Learned estimates of DFT results for real and hypothetical materials.

When a TaS2 contact to monolayer MoS2 is calculated with ML-r2SCAN+rVV10, the unrelaxed work of adhesion is 0.32 J m-2.
When monolayer PtTe2 on PdBi2 is calculated with ML-r2SCAN+rVV10, the unrelaxed work of adhesion is 0.46 J m-2.
When monolayer GaTe on As(01-12) is calculated with ML-r2SCAN+rVV10, the unrelaxed work of adhesion is 0.28 J m-2.
When an Os(0001) contact to monolayer HfS2 is calculated with ML-r2SCAN+rVV10, the unrelaxed work of adhesion is 1.40 J m-2.
When monolayer MoS2 on Cu(100) is calculated with ML-r2SCAN+rVV10, the unrelaxed work of adhesion is 1.12 J m-2.
When a Ru(0001) contact to monolayer BiOBr is calculated with ML-r2SCAN+rVV10, the unrelaxed work of adhesion is 0.61 J m-2.
When monolayer MoSSe (S side down) on CoSi2(111) is calculated with ML-r2SCAN+rVV10, the unrelaxed work of adhesion is 0.41 J m-2.
When a Rh(100) contact to monolayer WSi2N4 is calculated with ML-r2SCAN+rVV10, the unrelaxed work of adhesion is 0.60 J m-2.
We ran ML-r2SCAN+rVV10 on a Cr(110) contact to monolayer ZrS2 and found that its unrelaxed work of adhesion is 2.90 J m-2.
We ran ML-r2SCAN+rVV10 on monolayer HfSe2 on NiSi2(111) and found that its unrelaxed work of adhesion is 0.58 J m-2.
We ran ML-r2SCAN+rVV10 on a Ta2Se contact to monolayer Bi2Te3 and found that its unrelaxed work of adhesion is 0.30 J m-2.
When a TaN(110) contact to monolayer WSi2N4 is calculated with ML-r2SCAN+rVV10, the unrelaxed work of adhesion is 1.11 J m-2.
We ran ML-r2SCAN+rVV10 on a Ni(111) contact to monolayer α-In2Se3 (octahedral In down) and found that its unrelaxed work of adhesion is 1.91 J m-2.
We ran ML-r2SCAN+rVV10 on a Sb(0001) contact to monolayer SnO and found that its unrelaxed work of adhesion is 0.24 J m-2.
We ran ML-r2SCAN+rVV10 on a Pd(100) contact to monolayer MoTe2 and found that its unrelaxed work of adhesion is 1.71 J m-2.
We ran ML-r2SCAN+rVV10 on monolayer PdSe2 on Al(100) and found that its unrelaxed work of adhesion is 3.68 J m-2.
We ran ML-r2SCAN+rVV10 on a Sc(10-10) contact to monolayer HfSe2 and found that its unrelaxed work of adhesion is 2.23 J m-2.
We ran ML-r2SCAN+rVV10 on an Os(0001) contact to monolayer BiOCl and found that its unrelaxed work of adhesion is 0.46 J m-2.
When a Ta2Se contact to monolayer InSe is calculated with ML-r2SCAN+rVV10, the unrelaxed work of adhesion is 0.30 J m-2.
We ran ML-r2SCAN+rVV10 on a Ti2CCl2 contact to monolayer PdSe2 and found that its unrelaxed work of adhesion is 0.22 J m-2.
We ran ML-r2SCAN+rVV10 on a Ti(0001) contact to monolayer GaTe and found that its unrelaxed work of adhesion is 1.76 J m-2.
We ran ML-r2SCAN+rVV10 on an AuIn2(111) contact to monolayer SnSe2 and found that its unrelaxed work of adhesion is 0.83 J m-2.
When a Ta(111) contact to monolayer HfS2 is calculated with ML-r2SCAN+rVV10, the unrelaxed work of adhesion is 2.43 J m-2.
When a ZrTe2 contact to monolayer arsenene is calculated with ML-r2SCAN+rVV10, the unrelaxed work of adhesion is 0.24 J m-2.
When a Nb2CS2 contact to monolayer ZrS3 is calculated with ML-r2SCAN+rVV10, the unrelaxed work of adhesion is 0.29 J m-2.
When a Mo(110) contact to monolayer MoS2 is calculated with ML-r2SCAN+rVV10, the unrelaxed work of adhesion is 1.93 J m-2.
We ran ML-r2SCAN+rVV10 on monolayer antimonene on Pt(100) and found that its unrelaxed work of adhesion is 2.43 J m-2.
We ran ML-r2SCAN+rVV10 on a Bi(0001) contact to monolayer SnSe2 and found that its unrelaxed work of adhesion is 0.37 J m-2.
We ran ML-r2SCAN+rVV10 on a Mo(111) contact to monolayer MoTe2 and found that its unrelaxed work of adhesion is 1.66 J m-2.
When a Cu3Au(111) contact to monolayer ZrNCl is calculated with ML-r2SCAN+rVV10, the unrelaxed work of adhesion is 0.35 J m-2.
When monolayer BiOBr on VSe2 is calculated with ML-r2SCAN+rVV10, the unrelaxed work of adhesion is 0.24 J m-2.
When monolayer ZrNCl on Cd(10-10) is calculated with ML-r2SCAN+rVV10, the unrelaxed work of adhesion is 0.29 J m-2.